Estimated by a model fitted to DFT

4H-silicon carbide, Be_C–K_C center by ML-predicted HSE06 (remark: shallow levels aren't counted) => transition level above valence band (+1/0) 1.32 eV
α-alumina, La_Al–Te_O center by ML-estimated HSE06 => binding energy (positive if they attract) (between neutral defects) 0.57 eV
monoclinic HfO2 (P21/c), interstitial Hf next to interstitial O by ML-predicted HSE06 => binding energy (positive if they attract) (between neutral defects) 5.92 eV
aluminum nitride (AlN), Ge_Al–Te_N center by surrogate HSE06 => binding energy (positive if they attract) (between neutral defects) 2.6 eV
IGZO (InGaZnO₄) (P2/m), Na_Ga–Si_Ga center, ordered alloy by ML-predicted HSE06 => binding energy (positive if they attract) (Na_Ga(-1) + Si_Ga(+1) → Na_Ga–Si_Ga(0)) 0.81 eV
gallium nitride (GaN), Fe_Ga–Hf_Ga center by ML-estimated HSE06 (remark: shallow levels aren't counted) => transition level above valence band (+1/0) 2.14 eV
zinc-blende SiGe, Sb_Si–Fᵢ center, ordered alloy by surrogate HSE06 => binding energy (positive if they attract) (Sb_Si(+1) + F_i(+1) → Sb_Si–F_i(+2)) -0.32 eV
indium phosphide (InP), B_In–Ga_P center by surrogate HSE06 => binding energy (positive if they attract) (Fermi level at the conduction band's bottom) 0.35 eV
In2O3 (Ia-3), N migration by the interstitial mechanism, bixbyite, charge +1 by ML-estimated r2SCAN => migration barrier 1.68 eV
diamond cubic Si (Fd-3m), Bi on Si's site next to F on Si's site by estimated HSE06 => binding energy (positive if they attract) (between neutral defects) 2.02 eV
2H-molybdenum disulfide (P6₃/mmc), P_S–Si_S center by ML-estimated HSE06 => binding energy (positive if they attract) (P_S(-1) + Si_S(0) + h⁺ → P_S–Si_S(0)) 0.67 eV
cubic CeO2, Ge on Ce's site next to In on Ce's site by ML-estimated HSE06 => binding energy (positive if they attract) (Ge_Ce(0) + In_Ce(-1) → Ge_Ce–In_Ce(-1)) 0.33 eV
β-Si3N4 (P63/m), Se on N's site next to a vacancy of N by surrogate HSE06 => binding energy (positive if they attract) (Se_N(-1) + v_N(-1) → Se_N–v_N(-2)) 1.93 eV
rutile tin dioxide, interstitial Ta (Taᵢ) diffusion, net charge +4 by ML-r2SCAN => migration barrier 1.33 eV
α-quartz silica (P3₂21), B_Si–P_O center by ML-HSE06 => binding energy (positive if they attract) (Fermi level at the conduction band's bottom) -0.76 eV
germanium (Ge), Ge-vacancy-assisted migration of Ge-site Sb, net charge 0 by estimated HSE06 => migration barrier 0.91 eV